Properties predicted by machine learning for possibly hypothetical materials (not calculations).

[ML-r2SCAN with hybrid band edges] 1L WS2 covered by amorphous Sr0.7Y0.3O1.15 (remark: a learned potential made the glass; this method failed a lab check): CBM of Sr0.7Y0.3O1.15 relative to WS2 = 2.97 eV
[ML-r2SCAN with hybrid band edges] amorphous Ba2Zr2O5 on 4H-SiC (remark: a learned potential made the glass; this method failed a lab check): CBM of Ba2Zr2O5 relative to 4H-SiC = 0.12 eV
[ML-r2SCAN with hybrid band edges] 4H-SiC covered by amorphous Ga0.6Si0.4O1.7 (remark: a learned potential made the glass; this method failed a lab check): CBM of Ga0.6Si0.4O1.7 relative to 4H-SiC = 0.16 eV
[ML-r2SCAN with hybrid band edges] amorphous Ge0.6Al0.4O1.1N0.47 on GaN (remark: a learned potential made the glass; this method failed a lab check): CBM of Ge0.6Al0.4O1.1N0.47 relative to GaN = 1.24 eV
[ML-r2SCAN with hybrid band edges] SiGe covered by amorphous Y2O3 (remark: a learned potential made the glass; this method failed a lab check): CBM of Y2O3 relative to SiGe = 1.87 eV
[ML-r2SCAN with hybrid band edges] 1L WS2 covered by amorphous Dy0.8Si0.2O1.6 (remark: a learned potential made the glass; this method failed a lab check; 4f levels left out): CBM of Dy0.8Si0.2O1.6 relative to WS2 = 3.02 eV
[ML-r2SCAN with hybrid band edges] GaN covered by amorphous Hf0.9Nd0.1O1.95 (remark: a learned potential made the glass; this method failed a lab check; 4f levels left out): CBM of Hf0.9Nd0.1O1.95 relative to GaN = 1.86 eV
[ML-r2SCAN with hybrid band edges] SiGe3 covered by amorphous SiO1.45P0.36 (remark: a learned potential made the glass; this method failed a lab check): CBM of Si1O1.45P0.36 relative to SiGe3 = 3.58 eV
[ML-r2SCAN with hybrid band edges] InGaAs2 covered by amorphous Sc0.9Si0.1O1.55 (remark: a learned potential made the glass; this method failed a lab check): CBM of Sc0.9Si0.1O1.55 relative to InGaAs2 = 2.99 eV
[ML-r2SCAN with hybrid band edges] GaN covered by amorphous In0.8Ta0.2O1.46N0.16 (remark: a learned potential made the glass; this method failed a lab check): CBM of In0.8Ta0.2O1.46N0.16 relative to GaN = -0.92 eV
[ML-r2SCAN with hybrid band edges] 4H-SiC covered by amorphous In2Zn2O5 (remark: a learned potential made the glass; this method failed a lab check): CBM of In2Zn2O5 relative to 4H-SiC = -1.85 eV
[ML-r2SCAN with hybrid band edges] 4H-SiC covered by amorphous Sc0.8Ba0.2O1.4 (remark: a learned potential made the glass; this method failed a lab check): CBM of Sc0.8Ba0.2O1.4 relative to 4H-SiC = 0.51 eV
[ML-r2SCAN with hybrid band edges] Si covered by amorphous Ta0.7In0.3O2.2 (remark: a learned potential made the glass; this method failed a lab check): CBM of Ta0.7In0.3O2.2 relative to Si = 0.62 eV
[ML-r2SCAN with hybrid band edges, after melting in r2SCAN] GaN covered by amorphous Hf0.9Si0.1O2 (remark: this method failed a lab check): CBM of Hf0.9Si0.1O2 relative to GaN = 2.10 eV
[ML-r2SCAN with hybrid band edges] 1L WS2 covered by amorphous Si0.7Be0.3O1.7 (remark: a learned potential made the glass; this method failed a lab check): CBM of Si0.7Be0.3O1.7 relative to WS2 = 2.78 eV
[ML-r2SCAN with hybrid band edges] 4H-SiC covered by amorphous Sn0.8Dy0.2O1.9 (remark: a learned potential made the glass; this method failed a lab check; 4f levels left out): CBM of Sn0.8Dy0.2O1.9 relative to 4H-SiC = -1.70 eV